Surrogate-model predictions

Within ML-predicted r²SCAN+rVV10, Ni(111) on top of KCl(110) (remark: this method failed a lab check: a work of adhesion's change between two substrates) is found to have a work of separation W_sep of 0.6 J m-2.
the LaCd(100) (Pm-3m)/MoS2(0001) (P63/mmc) interface was studied in ML-predicted r²SCAN+rVV10 (remark: this method failed a lab check: work of separation), where its work of separation W_sep equals 1.5 J m-2.
Pm-3m ZrRh3(100) on Fd-3m ZrMo2(111) was studied in ML-predicted r²SCAN+rVV10, where its work of separation W_sep equals 5.5 J m-2.
Within ML-predicted r²SCAN+rVV10, the Pt(100) (Fm-3m)/Nb2Se9(001) (P-1) interface (remark: this method failed a lab check: work of separation) is found to have a work of separation W_sep of 1.8 J m-2.
the WC(10-10) (P-6m2)/LaNi2(110) (Fd-3m) interface was studied in ML-predicted r²SCAN+rVV10, where its work of separation W_sep equals 4 J m-2.
the HfH2(101) (I4/mmm)/Cs2S3(110) (Cmc21) interface was studied in ML-predicted r²SCAN+rVV10 (remark: this method failed a lab check: work of separation), where its work of separation W_sep equals 0.4 J m-2.
the Ti3Al(0001) (P63/mmc)/PbClF(001) (P4/nmm) interface was studied in ML-predicted r²SCAN+rVV10 (remark: this method failed a lab check: work of separation), where its work of separation W_sep equals 1.3 J m-2.
Within ML-predicted r²SCAN+rVV10, R-3m Pt2Te3(0001) on P63/mmc TaS2(0001) is found to have a work of separation W_sep of 0.4 J m-2.
the Cr(100) (Im-3m)/BAs(100) (F-43m) interface was studied in ML-predicted r²SCAN+rVV10 (remark: this method failed a lab check: work of separation), where its work of separation W_sep equals 3.1 J m-2.
Pm-3m LaZn(110) on Fm-3m Pb(110) was studied in ML-predicted r²SCAN+rVV10, where its work of separation W_sep equals 1.6 J m-2.
Within ML-predicted r²SCAN+rVV10, the Cd(0001) (P63/mmc)/PrN(100) (Fm-3m) interface (remark: this method failed a lab check: work of separation) is found to have a work of separation W_sep of 0.9 J m-2.
Fm-3m Pt(110) on P63/mmc Ti2AlN(0001) was studied in ML-predicted r²SCAN+rVV10, where its work of separation W_sep equals 6 J m-2.
the NbN(10-12) (P-6m2)/LiPd(10-10) (P-6m2) interface was studied in ML-predicted r²SCAN+rVV10, where its work of separation W_sep equals 3.3 J m-2.
I-42m Zr3GeO8(001) on Fm-3m K2S(110) was studied in ML-predicted r²SCAN+rVV10, where its work of separation W_sep equals 0.7 J m-2.
Within ML-predicted r²SCAN+rVV10, the B6O(10-11) (R-3m)/CaAl4O7(100) (C2/c) interface is found to have a work of separation W_sep of 1.6 J m-2.
Within ML-predicted r²SCAN+rVV10, the SrPd2(100) (Fd-3m)/Ti2GaN(0001) (P63/mmc) interface is found to have a work of separation W_sep of 3.4 J m-2.
Within ML-predicted r²SCAN+rVV10, the Ta2N(0001) (P-31m)/PbO(100) (Pbcm) interface (remark: this method failed a lab check: work of separation) is found to have a work of separation W_sep of 1.1 J m-2.
Within ML-predicted r²SCAN+rVV10, the CoSn(20-21) (P6/mmm)/Ta5B6(010) (Cmmm) interface is found to have a work of separation W_sep of 4 J m-2.
Within ML-predicted r²SCAN+rVV10, the KHoS2(10-14) (R-3m)/CsAu(110) (Pm-3m) interface is found to have a work of separation W_sep of 0.5 J m-2.
Within ML-predicted r²SCAN+rVV10, the Co(100) (Fm-3m)/V(100) (Im-3m) interface is found to have a work of separation W_sep of 4.5 J m-2.
the Pd7Se2(001) (P21/c)/Pd4Se(100) (P-421c) interface was studied in ML-predicted r²SCAN+rVV10, where its work of separation W_sep equals 3 J m-2.
the ZrRh3(110) (Pm-3m)/ZrGeTe4(010) (Cmc21) interface was studied in ML-predicted r²SCAN+rVV10 (remark: this method failed a lab check: work of separation), where its work of separation W_sep equals 2.3 J m-2.
P-6m2 WC(10-10) on P-3m1 Nd2O3(0001) was studied in ML-predicted r²SCAN+rVV10 (remark: this method failed a lab check: work of separation), where its work of separation W_sep equals 1.6 J m-2.
Within ML-predicted r²SCAN+rVV10, the Pt5Se4(001) (P21/c)/TmNiSb(100) (F-43m) interface (remark: this method failed a lab check: work of separation) is found to have a work of separation W_sep of 1.9 J m-2.